| compound | symmetry | case | functional | result |
|---|---|---|---|---|
| PdOs2Cd4TiO15(010) slab | C2/c | - | an ML model of the study of adsorption in HSE06 (starting from r2SCAN+rVV10's structures) | DFT-HSE06 adsorption energy of atomic sulfur 0.29 eV |
| Au4Pd5Fe2In(221) slab | P-43n | - | ML-RPBE | E_ads of OH (RPBE) -0.05 eV |
| Al2CuSc(10-14) slab | R-3m | - | an ML model of the study of adsorption in HSE06 (starting from r2SCAN+rVV10's structures) | DFT-HSE06 adsorption energy of atomic sulfur -2.74 eV |
| InTaTi2(110) slab | Cmcm | - | an ML model of the study of adsorption in HSE06 (starting from r2SCAN's structures) | H2O adsorption energy (HSE06) -0.91 eV |
| Zn3Th2(010) slab | Cmcm | - | ML-r²SCAN | r²SCAN adsorption energy of OH -2.07 eV |
| WAl2O6(001) slab | Pnma | - | an ML model of the study of adsorption in HSE06+D4 (starting from r2SCAN's structures) | E_ads of OH (HSE06+D4) 1.58 eV |
| Cu2TiO6 | C2/c | (110) surface | an ML model of the study of adsorption in HSE06 (starting from r2SCAN's structures) | DFT-HSE06 adsorption energy of atomic hydrogen -1.84 eV |
| PdY2Ge3(10-10) slab | P6_3 | - | an ML model of the study of adsorption in HSE06+D4 (starting from r2SCAN+rVV10's structures) | E_ads of COOH (HSE06+D4) -1.87 eV |
| Na8TiSb4 | Fd-3m | (110) surface | ML-RPBE | RPBE-calculated hydrogen adsorption energy ΔE_H* 0.31 eV |
| HgMoTa2(111) slab | P4/nmm | - | an ML model of the study of adsorption in HSE06+D4 (starting from r2SCAN's structures) | adsorption energy of hydrogen from HSE06 with the D4 dispersion correction -1.04 eV |
| Bi2Ti4Hf3(20-1) slab | C2/m | - | ML-RPBE | RPBE-calculated nitrogen adsorption energy ΔE_N* -2.77 eV |
| Ti3Ta3N | Fd-3m | (100) surface | ML-RPBE | RPBE-calculated hydrogen adsorption energy ΔE_H* -0.96 eV |
| BiGaBa4(11-1) slab | C2/c | - | ML-r²SCAN | r²SCAN adsorption energy of CO -1.41 eV |
| Sc2Mn3Cr2GeC4 | Pmm2 | (132) surface | ML-RPBE | E_ads of OH (RPBE) -1.27 eV |
| Pr6Sm9Zr5Sn12Pd | P4/mmm | (001) surface | an ML model of the study of adsorption in HSE06 (starting from r2SCAN's structures) | DFT-HSE06 adsorption energy of atomic hydrogen -0.36 eV |
| NbAlTe(001) slab | P4/nmm | - | ML-RPBE | RPBE-calculated hydrogen adsorption energy ΔE_H* 0.66 eV |
| WHgAsPSe2(01-11) slab | P3m1 | - | ML-RPBE | RPBE-calculated sulfur adsorption energy ΔE_S* -0.40 eV |
| MnScFrTe3(010) slab | Cmcm | - | an ML model of the study of adsorption in HSE06+D4 (starting from r2SCAN's structures) | adsorption energy of hydrogen from HSE06 with the D4 dispersion correction 1.38 eV |
| Fe4La3Te8(01-12) slab | R-3m | - | an ML model of the study of adsorption in HSE06+D4 (starting from r2SCAN's structures) | E_ads of HCOO (HSE06+D4) -2.32 eV |
| Rh5FeCr6(110) slab | Immm | - | ML-RPBE | RPBE-calculated nitrogen adsorption energy ΔE_N* -1.09 eV |
| Cu3PdSe | C2/c | (20-1) surface | ML-r²SCAN | N adsorption energy (r2SCAN) 1.62 eV |
| ordered Ba0.1Sr0.4Ca0.5(100) slab | P4/mmm | - | an ML model of the study of adsorption in HSE06 (starting from r2SCAN's structures) | NH3 adsorption energy (HSE06) -0.72 eV |
| In2Te3(10-11) slab | R-3m | - | ML-RPBE | E_ads of COOH (RPBE) 0.19 eV |
| SnPd2Te3(10-12) slab | P-3m1 | - | ML-r²SCAN | r²SCAN adsorption energy of OOH 3.94 eV |
| Hg2Ta3Sc2C4(0001) slab | P-3m1 | - | an ML model of the study of adsorption in HSE06+D4 (starting from r2SCAN's structures) | adsorption energy of oxygen from HSE06 with the D4 dispersion correction 1.82 eV |
| Pt13Ti3(111) slab | Pm-3m | - | an ML model of the study of adsorption in HSE06 (starting from r2SCAN's structures) | DFT-HSE06 adsorption energy of atomic hydrogen -0.77 eV |
| LaInO | P4/nmm | (102) surface | ML-RPBE | RPBE-calculated hydrogen adsorption energy ΔE_H* -0.14 eV |
| Mg3Y4Si2(11-1) slab | P2/m | - | ML-RPBE | RPBE-calculated hydrogen adsorption energy ΔE_H* -0.86 eV |
| Sn4Cr18Ca5(001) slab | P1 | - | an ML model of the study of adsorption in HSE06+D4 (starting from r2SCAN's structures) | E_ads of CO (HSE06+D4) -1.83 eV |
| MgY3Ca3S8(01-18) slab | R-3m | - | ML-r²SCAN | r²SCAN adsorption energy of CO -0.76 eV |
| Ga2Zn2Pa(201) slab | P4/nmm | - | ML-r²SCAN | r²SCAN adsorption energy of CH3 0.24 eV |
| HfC(111) slab | F-43m | - | ML-RPBE | E_ads of CO (RPBE) -2.17 eV |